Surrogate-model predictions

We ran ML-HSE06 hybrid DFT on Nᵢ-Feᵢ in rhombohedral perovskite LaAlO₃ and found that its binding energy of the complex ((Feᵢ-Nᵢ)⁺² formed from Feᵢ⁺¹ + Nᵢ⁺¹, energy cost of separating the pair) is 0.85 eV. When Se_P-Mo_Ga in GaP is calculated with surrogate HSE06 hybrid DFT, the binding energy of the complex ((Mo_Ga-Se_P)⁰ formed from Mo_Ga⁻¹ + Se_P⁺¹, energy cost of separating the pair) is 0.82 eV. We ran ML-HSE06 hybrid DFT on In_Hf-Hf_O in monoclinic HfO₂ and found that its binding energy of the complex ((Hf_O-In_Hf)⁻¹ formed from Hf_O⁰ + In_Hf⁻¹, energy cost of separating the pair) is 0.97 eV. When Hᵢ-Fe_Si in zircon-type HfSiO₄ is calculated with ML-predicted HSE06 hybrid DFT, the binding energy of the complex ((Fe_Si-Hᵢ)⁰ formed from Fe_Si⁻¹ + Hᵢ⁺¹, energy cost of separating the pair) is 0.88 eV. We ran ML-HSE06 hybrid DFT on Nᵢ-B_Si in Si and found that its binding energy of the complex ((B_Si-Nᵢ)⁰ formed from B_Si⁻¹ + Nᵢ⁺¹, energy cost of separating the pair) is 1.24 eV. We ran estimated HSE06 hybrid DFT on Cuᵢ-Si_C in diamond (C) and found that its binding energy of the complex ((Si_C-Cuᵢ)⁺¹ formed from Si_C⁰ + Cuᵢ⁺¹, energy cost of separating the pair) is 0.09 eV. We ran ML-predicted HSE06 hybrid DFT on Al on Si's site next to Ca on Si's site in 3C-SiC in F-43m and found that its binding energy of the complex (neutral pair from neutral constituents, energy cost of separating the pair) is 0.61 eV. We ran surrogate HSE06 hybrid DFT on S_O-Cl_O in cubic Cu₂O in Pn3̄m, no. 224 and found that its binding energy of the complex (neutral pair from neutral constituents, energy cost of separating the pair) is -0.06 eV. When Ge on Al's site next to P on Al's site in wurtzite AlN in P63mc is calculated with surrogate HSE06 hybrid DFT, the binding energy of the complex (Fermi level at the conduction band minimum, energy cost of separating the pair) is 0.51 eV. We ran ML-HSE06 hybrid DFT on W_In-Mo_In in cubic In₂O₃ and found that its binding energy of the complex (neutral pair from neutral constituents, energy cost of separating the pair) is -0.29 eV. When Ga_Si-Ca_Si in low quartz (SiO₂) is calculated with surrogate HSE06 hybrid DFT, the binding energy of the complex (Fermi level at the conduction band minimum, energy cost of separating the pair) is -1.95 eV. We ran ML-estimated HSE06 hybrid DFT on Cuᵢ-Cl_O in sapphire (Al₂O₃) and found that its binding energy of the complex (neutral pair from neutral constituents, energy cost of separating the pair) is 2.62 eV.